{"compound": "Sc2HfSb", "space_group": "I-4", "method": "ML-r2SCAN", "ħω_p [eV]": 1.47}
{"compound": "Sr₂ZnInGa₃Pt", "space_group": "P6/mmm, no. 191", "method": "ML-r2SCAN", "ħω_p [eV]": 4.26}
{"compound": "Sr₂MgGeB", "space_group": "P4/mmm, no. 123", "method": "ML-r2SCAN", "ħω_p [eV]": 3.22}
{"compound": "Ti₂Sn₃Si", "space_group": "Pmma, no. 51", "method": "ML-r2SCAN", "ħω_p [eV]": 3.07}
{"compound": "La₃RhGa₂", "space_group": "Pnma, no. 62", "method": "ML-r2SCAN", "ħω_p [eV]": 1.72}
{"compound": "HfTiRh₄", "space_group": "I422, no. 97", "method": "ML-r²SCAN+rVV10", "ħω_p [eV]": 3.60}
{"compound": "SrFeZn₃", "space_group": "Pm3̄m, no. 221", "method": "ML-r2SCAN", "ħω_p [eV]": 2.78}
{"compound": "Co2AgB2", "space_group": "I4/mmm", "method": "ML-r2SCAN", "ħω_p [eV]": 4.15}
{"compound": "Zr₃ZnN", "space_group": "Cmcm, no. 63", "method": "ML-r2SCAN", "ħω_p [eV]": 3.35}
{"compound": "Sc₃EuF₃", "space_group": "I4₁32, no. 214", "method": "ML-r²SCAN, from the Fermi surface", "mean plasma energy ħω_p [eV]": 1.11}
{"compound": "Pd₂AgAl", "space_group": "P4/mmm, no. 123", "method": "ML-r2SCAN", "ħω_p [eV]": 6.44}
{"compound": "AlCoZn", "space_group": "Cmcm, no. 63", "method": "ML-r2SCAN", "ħω_p [eV]": 3.74}
{"compound": "La₂Ni₃SiGa₄", "space_group": "P4̄m2, no. 115", "method": "ML-r2SCAN", "ħω_p [eV]": 4.01}
{"compound": "MgRh₅Al₄", "space_group": "P4/mmm, no. 123", "method": "ML-r2SCAN", "ħω_p [eV]": 4.44}
{"compound": "Sc5Zn6Ge4Rh15", "space_group": "P-3m1", "method": "ML-r2SCAN", "ħω_p [eV]": 3.17}
{"compound": "SnNiAsC", "space_group": "P4/nmm, no. 129", "method": "ML-r2SCAN", "ħω_p [eV]": 5.23}
{"compound": "V₃(P₂O₇)₂", "space_group": "Immm, no. 71", "method": "ML-r²SCAN+U", "ħω_p [eV]": 0.33}
{"compound": "Ca₃Mg₂", "space_group": "I4/mmm, no. 139", "method": "ML-r²SCAN+rVV10, from the Fermi surface", "mean plasma energy ħω_p [eV]": 4.81}
{"compound": "Ti₄InGa₅", "space_group": "P4/m, no. 83", "method": "ML-r2SCAN", "ħω_p [eV]": 3.20}
{"compound": "LuCoGa₅", "space_group": "P4/mmm, no. 123", "method": "ML-r2SCAN", "ħω_p [eV]": 4.98}
{"compound": "Sc₂Al₅Ir₂Au", "space_group": "P4mm, no. 99", "method": "ML-r2SCAN", "ħω_p [eV]": 4.02}
{"compound": "La₃PdSn₃", "space_group": "P3̄m1, no. 164", "method": "ML-r2SCAN", "ħω_p [eV]": 1.80}
{"compound": "ScCu", "space_group": "I41/amd", "method": "ML-r2SCAN", "ħω_p [eV]": 3.44}
{"compound": "MgSi₂", "space_group": "R3̄m, no. 166", "method": "ML-r2SCAN", "plasma energy ħω_p (r2SCAN) [eV]": 4.36}